Predictions of a model fitted to DFT for possibly hypothetical materials:

We ran ML-r2SCAN on calcium tetraborate (CaB4O7) (Cmcm) and found that its predicted aV (lowest direct gap) is -5.11 eV.
We ran ML-r2SCAN on Bi2Mn3Sb4Se12 (P-1) and found that its predicted aV (lowest direct gap) is 2.09 eV.
We ran ML-r2SCAN on O2RuN3 (P3m1) and found that its predicted aV (lowest direct gap) is -0.21 eV.
We ran ML-r²SCAN+U on CuMn2(AsO4)2 (P-1) and found that its predicted aV (lowest direct gap) is 1.59 eV.
We ran ML-r2SCAN on AuCu2TeO6 (C2/c) and found that its predicted aV (lowest direct gap) is -0.97 eV.
We ran ML-r2SCAN on KNaYF5 (P4/mmm) and found that its predicted aV (lowest direct gap) is -3.75 eV.
When Ba3Mn4WO10 (R-3) is calculated with ML-r²SCAN+U, the predicted aV (lowest direct gap) is 3.34 eV.
When SrBr2 (P63mc) is calculated with ML-r²SCAN+rVV10, the predicted aV (lowest direct gap) is 0.41 eV.
When CrNb(PO4)2 (P1) is calculated with ML-r²SCAN+U, the predicted aV (lowest direct gap) is 0.67 eV.
When PdSiS3 (Pmma) is calculated with ML-r2SCAN, the predicted aV (lowest direct gap) is 0.71 eV.
When Tb2OS2 (P2_1/c) is calculated with ML-r2SCAN (remark: 4f levels left out), the predicted aV (lowest direct gap) is 1.44 eV.
When Bi2MgFeSe6 (R3) is calculated with ML-r²SCAN+U, the predicted aV (lowest direct gap) is 0.47 eV.
When Pd4BiO4(PO4) (P-1) is calculated with ML-r²SCAN+rVV10, the predicted aV (lowest direct gap) is -0.69 eV.
When LaPdCrO6 (P-31c) is calculated with ML-r²SCAN+U, the predicted aV (lowest direct gap) is -0.12 eV.
When CsPbCl2F3 (P212121) is calculated with ML-r²SCAN+rVV10, the predicted aV (lowest direct gap) is 0.21 eV.
When SiGe2Se6 (Pccn) is calculated with ML-r²SCAN+rVV10, the predicted aV (lowest direct gap) is 1.05 eV.
We ran ML-r2SCAN on Mo5Ta2O12 (C2/m) and found that its predicted aV (lowest direct gap) is 0.88 eV.
When CaP2Se4S2 (Ibam) is calculated with ML-r²SCAN+rVV10, the predicted aV (lowest direct gap) is 1.91 eV.
We ran ML-r²SCAN+rVV10 on N12H13BrO2 (C2) and found that its predicted aV (lowest direct gap) is 0.36 eV.
We ran ML-r2SCAN on Ag2ZrSn2Se5 (Cm) and found that its predicted aV (lowest direct gap) is 2.27 eV.
When C22H28MnS4O6 (P-1) is calculated with ML-r²SCAN+rVV10, the predicted aV (lowest direct gap) is 1.13 eV.
When BeMn2GaO6 (P1) is calculated with ML-r²SCAN+U, the predicted aV (lowest direct gap) is 1.54 eV.
We ran ML-r2SCAN on Na3La(BO3)2 (P2_1/c) and found that its predicted aV (lowest direct gap) is -5.40 eV.
We ran ML-r2SCAN on BaNb2Ag2O14 (C2/m) and found that its predicted aV (lowest direct gap) is -0.10 eV.